# ML estimates for materials that may not exist (not calculations)

Formula & Symmetry & Functional & Ferromagnetic stabilization energy relative to the lowest competing magnetic order [meV per magnetic atom] \\
\hline
LuMgNi₃B & No. 191 & ML-r2SCAN+rVV10 & 0 \\